These calculated values have been blurred a little, so none is exact

## HfSiO4 [I41/amd], oxygen vacancy next to a missing silicon atom
approximate HSE06 results
remark: v_O–v_Si(+2) can rearrange into a lower defect; the host may rearrange around v_O–v_Si(+2); the host may rearrange around v_O–v_Si(+1); v_O–v_Si can rearrange into a lower defect
+2/+1 level relative to the VBM: 1.17 eV

## monoclinic HfO2, substitutional Ta on the Hf site as a nearest neighbour of the Sc_Hf substitutional defect
approximate HSE06 results
binding energy (positive if they attract) (Sc_Hf(-1) + Ta_Hf(0) → Sc_Hf–Ta_Hf(-1)): 0 eV

## wurtzite GaN [P63mc], one Zn atom in place of a host Ga atom directly beside an empty N lattice site
approximate HSE06 results
reaction energy gain for Zn_Ga(-1) + v_N(+1) → Zn_Ga–v_N(0): 1.12 eV

## β-Si3N4, complex of substitutional carbon on the nitrogen sublattice and interstitial oxygen
approximate HSE06 results
remark: the host may rearrange around C_N–O_i(-3)
transition level above valence band (-1/-3): 4.73 eV

## tetragonal SrTiO3, interstitial Cl atoms in charge state -1
approximate r2SCAN results
activation energy for migration (in all three dimensions): 1.5 eV

## monoclinic ZrO2 [P21/c], nearest-neighbor pair of a F atom at an interstitial site and a Si_Zr substitution
approximate HSE06 results
remark: Si_Zr–F_i(+1) can rearrange into a lower defect; the host may rearrange around Si_Zr–F_i(0); Si_Zr–F_i can rearrange into a lower defect; the host may rearrange around Si_Zr–F_i(+1)
(+1/0) level measured from the valence band maximum: 0.27 eV

## monoclinic Ga2O3, complex of Mg on the Ga site and Zn substituting for Ga
approximate HSE06 results
complex binding energy, Mg_Ga(-1) + Zn_Ga(-1) → Mg_Ga–Zn_Ga(-2): -0.54 eV

## diamond cubic Si [Fd-3m], complex of Sn substituting for Si and a C_i interstitial
approximate HSE06 results
transition level for 0/-1 relative to the VBM: 1.39 eV